monoclinic WCdSr2O6(010) surface [No. 14], from the bulk band edges by ML-HSE06 hybrid DFT -> ionisation energy 7.28 eV
Ho2Cr2O7 [P1], (001) surface, from the bulk band edges by ML-HSE06 hybrid DFT (remark: 4f levels left out) -> ionisation energy 6.15 eV
monoclinic Y4Te3S3(10-1) surface [No. 11], from the bulk band edges by ML-r²SCAN+rVV10 -> ionisation energy 5.25 eV
rhombohedral PdSrF6(10-10) surface [No. 166], from the bulk band edges by ML-r²SCAN+U -> ionisation energy 9.51 eV
hexagonal TiBe5N4(11-22) surface [No. 194], from the bulk band edges by ML-r2SCAN meta-GGA -> ionisation energy 3.62 eV
Mg2ZnO3 [R3m], (11-20) surface, from the bulk band edges by ML-HSE06 hybrid DFT -> ionisation energy 6.44 eV
monoclinic Mg3MnO8Sc2(111) surface [No. 12], from the bulk band edges by ML-r²SCAN+U -> ionisation energy 6.20 eV
tetragonal lead diselenide(101) surface [No. 122], from the bulk band edges by ML-r²SCAN+rVV10 -> ionisation energy 5.01 eV
Li2BeSiO4 [Pc], (010) surface, from the bulk band edges by ML-HSE06 hybrid DFT -> ionisation energy 7.95 eV
monoclinic CdMg2O3(010) surface [No. 9], from the bulk band edges by ML-r2SCAN meta-GGA -> ionisation energy 5.94 eV
orthorhombic barium metaniobate(010) surface [No. 55], from the bulk band edges by ML-HSE06 hybrid DFT -> ionisation energy 6.49 eV
α-zinc molybdenum oxide(010) surface, from the bulk band edges by ML-r2SCAN meta-GGA -> ionisation energy 7.92 eV
Ca3Sc4O9 [R-3m], (01-12) surface, from the bulk band edges by ML-HSE06 hybrid DFT -> ionisation energy 5.59 eV
orthorhombic Mo6SnHf3Cs6O29(011) surface [No. 59], from the bulk band edges by ML-r2SCAN meta-GGA -> ionisation energy 6.84 eV
monoclinic ScAcSe3(10-1) surface [No. 11], from the bulk band edges by ML-HSE06 hybrid DFT -> ionisation energy 5.43 eV
rhombohedral V15La5S18O27(0001) surface [No. 155], from the bulk band edges by ML-r2SCAN meta-GGA -> ionisation energy 6.47 eV
cubic magnesium telluride(111) surface [No. 216], from the bulk band edges by ML-r²SCAN+rVV10 -> ionisation energy 6.43 eV
rhombohedral Sc7CuO12(10-11) surface [No. 148], from the bulk band edges by ML-HSE06 hybrid DFT -> ionisation energy 7.55 eV
orthorhombic CuYSrSe2S(001) surface [No. 63], from the bulk band edges by ML-HSE06 hybrid DFT -> ionisation energy 5.22 eV
triclinic La2Fe2O5(01-1) surface [No. 2], from the bulk band edges by ML-HSE06 hybrid DFT -> ionisation energy 4.28 eV
orthorhombic CoFeO5As(012) surface [No. 62], from the bulk band edges by ML-r²SCAN+U -> ionisation energy 7.17 eV
trigonal LaLi3N2(11-22) surface [No. 164], from the bulk band edges by ML-HSE06 hybrid DFT -> ionisation energy 3.01 eV
Na6SnS4 [P63mc], (21-30) surface, from the bulk band edges by ML-HSE06 hybrid DFT -> ionisation energy 3.63 eV
monoclinic Nb8FeMn3O24(102) surface [No. 3], from the bulk band edges by ML-r2SCAN meta-GGA -> ionisation energy 5.71 eV